Estimated by a model fitted to DFT

1. cubic LuNiSb(100)/cubic NaBr(100) junction: ML-estimated r2SCAN+rVV10 work of separation 0.9 J/m²
2. cubic ZrC(100)/tetragonal Ta4N5(001) junction: ML-estimated r2SCAN+rVV10 work of separation 2.53 J/m²
3. tetragonal CoPt(100)/orthorhombic TiB(210) junction: ML-estimated r2SCAN+rVV10 work of separation 4.69 J/m²
4. Fddd TiSi2(001) on Fm-3m YSe(100): ML-estimated r2SCAN+rVV10 work of separation 1.77 J/m²
5. tetragonal CuAu(110)/monoclinic Te2O5(001) junction: ML-estimated r2SCAN+rVV10 (remark: this method failed a lab check: work of separation) work of separation 0.91 J/m²
6. hexagonal Ru(0001)/hexagonal C(0001) junction: ML-estimated r2SCAN+rVV10 work of separation 0.78 J/m²
7. cubic Fe(100)/cubic LiTl(110) junction: ML-estimated r2SCAN+rVV10 work of separation 2.47 J/m²
8. cubic LaMg(100)/hexagonal Ta2AlC(0001) junction: ML-estimated r2SCAN+rVV10 work of separation 2.87 J/m²
9. orthorhombic Ti9Se2(010)/tetragonal LaOF(100) junction: ML-estimated r2SCAN+rVV10 (remark: this method failed a lab check: work of separation) work of separation 1.36 J/m²
10. cubic NdN(100)/orthorhombic Gd3GaO6(110) junction: ML-estimated r2SCAN+rVV10 work of separation 1.39 J/m²
11. orthorhombic YGe3(010)/orthorhombic BaZnOS(010) junction: ML-estimated r2SCAN+rVV10 (remark: this method failed a lab check: work of separation) work of separation 0.93 J/m²
12. cubic Ir(110)/hexagonal Ru7B3(11-20) junction: ML-estimated r2SCAN+rVV10 work of separation 5.57 J/m²
13. Pm-3m YMg(111) on Fm-3m Co2FeAl(100): ML-estimated r2SCAN+rVV10 work of separation 3.3 J/m²
14. hexagonal CaP(10-10)/tetragonal CuGaS2(101) junction: ML-estimated r2SCAN+rVV10 work of separation 1.1 J/m²
15. tetragonal MoSi2(001)/cubic Li(100) junction: ML-estimated r2SCAN+rVV10 work of separation 2.27 J/m²
16. hexagonal Cr2AlC(10-10)/cubic ScSb(100) junction: ML-estimated r2SCAN+rVV10 work of separation 1.24 J/m²
17. Cmcm CaAg(001) on Im-3m V(111): ML-estimated r2SCAN+rVV10 work of separation 2.34 J/m²
18. orthorhombic CaB2O4(001)/trigonal CaMg2Bi2(0001) junction: ML-estimated r2SCAN+rVV10 work of separation 0.57 J/m²
19. TaN(10-11) (P-62m)/tetragonal NiSi3P4(100) junction: ML-estimated r2SCAN+rVV10 (remark: this method failed a lab check: work of separation) work of separation 2.36 J/m²
20. orthorhombic NiGe(101)/tetragonal MoB(001) junction: ML-estimated r2SCAN+rVV10 work of separation 3.56 J/m²
21. I4/mmm Gd2BiO2(001) on P213 PdGa(100): ML-estimated r2SCAN+rVV10 work of separation 2.28 J/m²
22. cubic TiN(100)/orthorhombic Zn2SnO4(010) [spinel (110)] junction: ML-estimated r2SCAN+rVV10 (remark: this method failed a lab check: work of separation) work of separation 2.57 J/m²
23. Cmcm NiB(110) on I4/mmm PbF4(001): ML-estimated r2SCAN+rVV10 (remark: this method failed a lab check: work of separation) work of separation 2.43 J/m²
24. rhombohedral Pd20Te7(11-20)/cubic NiSi2(111) junction: ML-estimated r2SCAN+rVV10 work of separation 2.73 J/m²